Learned estimates of DFT results for materials that may not exist

amorphous SiO₂/HfO₂ gate stack with 75% Nd–25% Mo oxide dipole layer
functional: ML-r2SCAN
remark: a learned potential made the glass; this method failed a lab check; the HfO2 is largely crystalline
shift in threshold voltage: -0.445 V

trigonal Cr₃O₂₀Ti₄Zn₃ (P321, #150)
functional: ML-r2SCANh
ε(0): 28.5

TaIrIn (P-62m)
functional: ML-r2SCAN
shear elastic modulus: 81 GPa

orthorhombic Br₄CoCs₂ (012) (Pnma, #62)
functional: ML-r2SCAN
valence band maximum below the vacuum level: 5.68 eV